Surrogate-model predictions

Task: estimate the estimated DFT-HSE06 result for a complex of O-site Cl and O-site P in α-Al2O3.
Answer: E_b (positive if bound) for (Cl_O-P_O)^••• formed from Cl_O^• + P_O^•• -0.05 eV

Q: What does surrogate DFT-HSE06 give for Nb on Ge's site next to P on Ge's site in zinc-blende SiGe (space group F-43m) (an ordered alloy)?
A: The E_b (positive if bound) for E_F at midgap is -0.08 eV.

Task: estimate the ML-predicted DFT-HSE06 result for a complex of Ga-site Si and a C interstitial in CuAu-I ordered GaInAs2 (chemically ordered alloy).
Answer: E_b (positive if bound) for (Si_Ga-C_i)^• formed from Si_Ga^• + C_i^× 0.49 eV

Q: What does estimated DFT-HSE06 give for a complex of O at a substitutional site and a C interstitial in c-Si?
A: The E_b (positive if bound) for (O_Si-C_i)^• formed from O_Si^• + C_i^× is 2.76 eV.

Q: What does ML-DFT-HSE06 give for a complex of O-site N and a Mn interstitial in β-Ga2O3 (space group No. 12)?
A: The E_b (positive if bound) for (N_O-Mn_i)^•••• formed from N_O^• + Mn_i^••• is -0.34 eV.

Q: What does ML-estimated DFT-HSE06 give for a complex of N-site S and a vanadium interstitial in wurtzite GaN?
A: The E_b (positive if bound) for E_F at midgap is -1.04 eV.

Q: What does ML-predicted DFT-HSE06 give for a complex of Hf-site Ca and a Li interstitial in polar orthorhombic HfO2 (space group No. 29)?
A: The E_b (positive if bound) for (Ca_Hf-Li_i)′′′ formed from Ca_Hf′′ + Li_i′ is 0.14 eV.

Task: estimate the estimated DFT-HSE06 result for a complex of Si-site Zn and the O vacancy in low quartz (SiO2).
Answer: E_b (positive if bound) for E_F at the VBM 1.97 eV

Q: What does ML-DFT-HSE06 give for a complex of Al-site Ca and Al-site P in B3 AlAs?
A: The E_b (positive if bound) for (Ca_Al-P_Al)′ formed from Ca_Al′ + P_Al^× is 0.37 eV.

Task: estimate the surrogate DFT-HSE06 result for a complex of Sr-site Al and Sr-site Be in tetragonal TiSrO3.
Answer: E_b (positive if bound) for (Al_Sr-Be_Sr)^••• formed from Al_Sr^• + Be_Sr^• + h⁺ 0.18 eV

Task: estimate the ML-DFT-HSE06 result for Ga on In's site next to Y on In's site in bixbyite In2O3 (space group Ia-3).
Answer: E_b (positive if bound) for E_F at midgap 0.04 eV

Q: What does ML-DFT-HSE06 give for a complex of O-site S and Ti-site Sr in anatase (TiO2)?
A: The E_b (positive if bound) for (S_O-Sr_Ti)^•••• formed from S_O^•••••• + Sr_Ti′′ is 1.64 eV.